A fitted model's guesses for possibly hypothetical materials (not calculations).

ML-r²SCAN run on CaNb₃O₆ (Immm) finished: average linear thermal expansion coefficient at 300 K = 6.5 10⁻⁶/K
ML-r²SCAN run on HfGe₂ (P6₂22) finished: average linear thermal expansion coefficient at 300 K = 11.5 10⁻⁶/K
ML-r²SCAN run on Cu₁₁O₆ (P2₁/c) finished: average linear thermal expansion coefficient at 300 K = 5.9 10⁻⁶/K
ML-r²SCAN run on Ni₃N (P6₃22) finished: average linear thermal expansion coefficient at 300 K = 9.7 10⁻⁶/K